Learned estimates of DFT results for possibly hypothetical materials (not first-principles results).

formula; space group; functional; result
BFe₂O₁₂P₃; P6₃/m, hexagonal; ML-r2SCAN; vibrational free energy (600 K) 14 meV/atom
ZrGeTeSe3; Cmc21; ML-r2SCAN; widest phonon gap 12 cm-1
Cl₆CrInPb; P312, trigonal; ML-r2SCAN+U shifted to the HSE06 gap; Abbe number 10.2
CuMoO3; C2/c; ML-r2SCAN; elastic constant (C44) 48.0 GPa